# Learned estimates of DFT results for materials that may not exist (not simulated directly)

ML-DFT-r2SCAN gives Ga4MnSnS8 in C2, No. 5 a phonon contribution to the Helmholtz free energy (T = 1000 K) of -354 meV atom⁻¹.

ML-r2SCAN+rVV10 gives CsBeC2SeS4 in P-1 a phonon contribution to the Helmholtz free energy (T = 1000 K) of -306 meV atom⁻¹.

ML-r2SCAN+U gives MnMgLa2O6 in C2/m, No. 12 a phonon contribution to the Helmholtz free energy (T = 1000 K) of -227 meV atom⁻¹.

ML-DFT-r2SCAN gives Cu2VO4 in R3m a phonon contribution to the Helmholtz free energy (T = 1000 K) of -249 meV atom⁻¹.

ML-r2SCAN+rVV10 predicts that N6F12Li2O12S2 in P-1, No. 2 has a phonon contribution to the Helmholtz free energy (T = 1000 K) of -200 meV atom⁻¹.

ML-DFT-r2SCAN predicts that dicobalt germanide in Pnma, No. 62 has a phonon contribution to the Helmholtz free energy (T = 1000 K) of -343 meV atom⁻¹.

ML-r2SCAN+rVV10 gives PdSe2Cl6 in P-1, No. 2 a phonon contribution to the Helmholtz free energy (T = 1000 K) of -428 meV atom⁻¹.

ML-DFT-r2SCAN predicts that Ru3BeNa4O6 in P42/nmc, No. 137 has a phonon contribution to the Helmholtz free energy (T = 1000 K) of -233 meV atom⁻¹.

ML-DFT-r2SCAN gives Ca3KCsF8 in Pmn21, No. 31 a phonon contribution to the Helmholtz free energy (T = 1000 K) of -346 meV atom⁻¹.

ML-r2SCAN+rVV10 gives CuAcS2 in P21/c, No. 14 a phonon contribution to the Helmholtz free energy (T = 1000 K) of -422 meV atom⁻¹.

ML-DFT-r2SCAN predicts that CuYSrSe2S in Cmcm, No. 63 has a phonon contribution to the Helmholtz free energy (T = 1000 K) of -431 meV atom⁻¹.

ML-DFT-r2SCAN gives WSnSrO6 in P-31c, No. 163 a phonon contribution to the Helmholtz free energy (T = 1000 K) of -236 meV atom⁻¹.

ML-r2SCAN+rVV10 gives Sb6Te12NO in P-1 a phonon contribution to the Helmholtz free energy (T = 1000 K) of -515 meV atom⁻¹.

ML-DFT-r2SCAN predicts that RuSr3NaO6 in R-3c, No. 167 has a phonon contribution to the Helmholtz free energy (T = 1000 K) of -262 meV atom⁻¹.

ML-DFT-r2SCAN gives LiTa4S8 in P63/mmc a phonon contribution to the Helmholtz free energy (T = 1000 K) of -308 meV atom⁻¹.

ML-DFT-r2SCAN predicts that chromium(III) selenide in P-31c, No. 163 has a phonon contribution to the Helmholtz free energy (T = 1000 K) of -375 meV atom⁻¹.

ML-DFT-r2SCAN predicts that ZnSrSb2 in Pnma, No. 62 has a phonon contribution to the Helmholtz free energy (T = 1000 K) of -509 meV atom⁻¹.

ML-DFT-r2SCAN gives HfCu2Sm2Ba3O10 in C2/m, No. 12 a phonon contribution to the Helmholtz free energy (T = 1000 K) of -297 meV atom⁻¹.

ML-r2SCAN+U gives ordered MnIn0.5Ga0.5SbO6 in Pnma, No. 62 a phonon contribution to the Helmholtz free energy (T = 1000 K) of -172 meV atom⁻¹.

ML-r2SCAN+U gives NiSO4 in P21/m a phonon contribution to the Helmholtz free energy (T = 1000 K) of -148 meV atom⁻¹.

ML-DFT-r2SCAN gives CoMg2N2 in I4/mmm, No. 139 a phonon contribution to the Helmholtz free energy (T = 1000 K) of -200 meV atom⁻¹.

ML-DFT-r2SCAN predicts that barium monosilicide in Pm-3m, No. 221 has a phonon contribution to the Helmholtz free energy (T = 1000 K) of -465 meV atom⁻¹.

ML-r2SCAN+rVV10 predicts that AgCuCa2Te4 in P21/c, No. 14 has a phonon contribution to the Helmholtz free energy (T = 1000 K) of -517 meV atom⁻¹.

ML-r2SCAN+U gives Ba2AlTaO6 in P63/mmc a phonon contribution to the Helmholtz free energy (T = 1000 K) of -238 meV atom⁻¹.

ML-DFT-r2SCAN predicts that Sc6Mg4O12S in I-43m, No. 217 has a phonon contribution to the Helmholtz free energy (T = 1000 K) of -192 meV atom⁻¹.

ML-DFT-r2SCAN predicts that CaMnSiS4 in Cmcm has a phonon contribution to the Helmholtz free energy (T = 1000 K) of -329 meV atom⁻¹.

ML-DFT-r2SCAN predicts that In2SrSi3O10 in P21/m, No. 11 has a phonon contribution to the Helmholtz free energy (T = 1000 K) of -172 meV atom⁻¹.

ML-r2SCAN+rVV10 gives Cu2HgSiNi4 in I-42m, No. 121 a phonon contribution to the Helmholtz free energy (T = 1000 K) of -372 meV atom⁻¹.

ML-DFT-r2SCAN gives MoPaScO6 in P-31c, No. 163 a phonon contribution to the Helmholtz free energy (T = 1000 K) of -225 meV atom⁻¹.

ML-DFT-r2SCAN gives NaAg7P8O28 in C2, No. 5 a phonon contribution to the Helmholtz free energy (T = 1000 K) of -192 meV atom⁻¹.

ML-DFT-r2SCAN predicts that Ho3AgGeS7 in P63 has a phonon contribution to the Helmholtz free energy (T = 1000 K) of -374 meV atom⁻¹.

ML-DFT-r2SCAN predicts that Pb2Na6O7 in C2, No. 5 has a phonon contribution to the Helmholtz free energy (T = 1000 K) of -287 meV atom⁻¹.